{"compound": "Cu4GeBi2Pd3", "space_group": "R3m", "method": "ML-PBEsol+SOC", "resistivity at 300 K [μΩ cm]": 22.5}
{"compound": "tetragonal BaFe₂Si₂", "space_group": "I4/mmm", "method": "ML-PBEsol+SOC", "resistivity at 300 K [μΩ cm]": 65}